Estimates, from a fitted model

For each compound: ML-estimated fundamental gap [eV]; ML-estimated Debye temperature θ_D [kelvins]; ML-estimated volume per atom [Å³]
MgAg₂SnS₄: 2.2 226 23.5
Cu₀.₈₇Mn₀.₁₃O: 1.6 351 10.89
AgO2: 1.2 308 12.13
AgNaHgGeS₄: 2.1 200 23.5
K₀.₈Fe₁.₅Co₀.₁Se₂: 0.64 185 24.2
Zn0.6Be0.4Se: 3.6 318 20.2
HoTm₃Ge₃Se₆S₆: 1.9 240 23.8
Rb2BiP2S7: 2.1 190 27.1
SbAuSe₄: 0.9 163 26.0
Y7NF12: 1.5 386 14.97
Na0.4Cs0.6AsO3 (R-3): 4.9 290 16.80
Li₀.₂Na₀.₈Mg₂V₃O₁₀: 3.0 493 12.65
FeEuS₃ (C2/c, no. 15): 0.8 274 20.3
CrBi₂Cl₂O₁₁: 3.0 235 14.81
CuTi₁.₃Fe₀.₇S₄: 0.38 353 17.60
Cr2Mn0.82Cu0.18O4: 2.5 530 10.64